Neural-network predictions for materials that may not exist.

When Cs3Mg2Si6PdAu12 (Cmmm) is calculated with ML-r2SCAN, the plasmonic figure of merit −ε′/ε″ at 633 nm is 0.1.

When Y2PtMoZn6 (R-3m) is calculated with ML-r2SCAN, the plasmonic figure of merit −ε′/ε″ at 633 nm is 0.1.